Properties predicted by machine learning for real and hypothetical materials (not calculations)

ML-r²SCAN gives a (100) slab of tetragonal ZnW$_2$Ti$_2$ (space group I4/mmm) an E$_{vac}$ − E$_F$ of 3.8 eV.
ML-r2SCAN with HSE06 band edges predicts that platinum on the copper site ($\mathrm{Pt_{Cu}}$) in hexagonal CuCaAs (space group P6$_3$/mmc) (remark: further charges may be stable) has an acceptor ionization energy (0/-) of 0.0 eV.
ML-r2SCAN+U gives triclinic V$_2$Cr$_{14}$Ge$_7$BiO$_{41}$ (space group P$\bar{1}$) a formation enthalpy of -2.2 eV per atom.
ML-r²SCAN gives amorphous Al55Mg28Hf12La5 oxynitride with 19% N (remark: a learned potential made the glass) a static k value of 12.
ML-r²SCAN predicts that a (001) slab of monoclinic HfAgKTe$_3$ (space group P2$_1$/m) has an ionization energy of 4.4 eV.
ML-r2SCAN+rVV10 predicts that triclinic MgCuAgSiTe$_3$Se (space group P1) has a formation enthalpy of -0.4 eV per atom.
ML-RPBE gives a (10$\bar{1}$1) slab of rhombohedral Rh$_5$FeAl$_6$Zr$_4$Ba$_2$ (space group R$\bar{3}$m) a CO adsorption energy (RPBE) of -1.9 eV.
ML-r²SCAN predicts that Si$_{0.62}$Te$_{0.22}$Ge$_{0.12}$S$_{0.04}$ glass (remark: a learned potential made the glass) has a static k value of 15.
an ML model of a dielectric-dependent hybrid + spin-orbit coupling predicts that β-Ga$_{1.75}$In$_{0.25}$O$_3$/β-Ga$_{0.5}$Al$_{1.5}$O$_3$ grown on β-Al$_{0.25}$Ga$_{1.75}$O$_3$($\bar{2}$01) (remark: this method failed a lab check) has a conduction band offset E$_c$(second layer) − E$_c$(first layer) of 1.3 eV.
ML-r²SCAN predicts that tetragonal Co$_9$GdSi$_4$ (space group I4/mcm) has an incompressibility of 194 GPa.
ML-r2SCAN+rVV10 gives a (010) slab of orthorhombic Al$_2$Mg$_2$Te$_5$ (space group Pmc2$_1$) (from the bulk band edges) an ionization energy of 5.3 eV.
ML-r²SCAN gives neutral v_Nd in NdRuBi2 (space group P2_1/m) (Nd-rich chemical potentials) a formation energy E$_f$ of 3.5 eV.